Estimates, from a fitted model

Columns: ML-estimated band gap [eV]; ML-estimated atomic volume [Å³]; ML-estimated thermal conductivity λ [W/(cm K)]; ML-estimated hardness [GPa]; ML-estimated maximum zone-centre phonon frequency [cm⁻¹]
Na3BSe3 = 2.89 24.4 0.012 1.2 860
Ti4Bi4SeO16 = 3.28 13.17 0.011 4.5 900
Bi5Sb3O15 = 2.89 13.44 0.030 5.9 780
Ba1.98Ca0.02NiO6W = 3.21 13.09 0.036 9 820
Ag2BiBr5 [R-3m] = 2.27 29.8 0.0025 0.42 180
Sr0.94Ba0.06O [Fm-3m] = 5.46 17.39 0.045 4.5 310
Fe4AlTlS9 = 0.86 21.1 0.028 2.3 470
CuC0.99O0.99N0.99I0.01 = 3.99 14.08 0.019 2.3 2300